1. ordered ZnGe$_{0.5}$Si$_{0.5}$P$_2$ (No. 82), Al at the Ge position (Al$_\text{Ge}$): ML-r2SCAN with HSE06 band edges (remark: further charges may be stable) acceptor level (-/0) above E$_v$ 0.03 eV
2. CaO$_8$ThV$_2$ (No. 82), Al at the vanadium position (Al$_\text{V}$): ML-HSE06 (remark: further charges may be stable) acceptor level (-/0) above E$_v$ 1.11 eV
3. ordered Ga$_{0.5}$Al$_{0.5}$As (No. 160), As vacancy (V$_\text{As}$): ML-DD-RSH-CAM (remark: further charges may be stable) acceptor level (-/0) above E$_v$ 1.10 eV
4. AsCaGaP$_2$Sr$_2$ (No. 2), P-on-Ga antisite (P$_\text{Ga}$): ML-r2SCAN+rVV10 with HSE06 band edges (remark: further charges may be stable) acceptor level (-/0) above E$_v$ 1.24 eV